A fitted model's guesses.

LiHg2O2F in P6222; ML-DFT (r2SCAN); estimated dE_g^dir/d ln V 0.38 eV
Be2SiAg4SnSe8 in Amm2; ML-DFT (r2SCAN); max. longitudinal piezo coefficient d 5.4 pC/N